Estimated by a model fitted to DFT

## Hf₂S(0001) on top of Bi₂Te₃(0001)
ML-r2SCAN+rVV10 results
remark: this method failed a lab check: work of separation
interfacial work of separation: 1.85 J/m2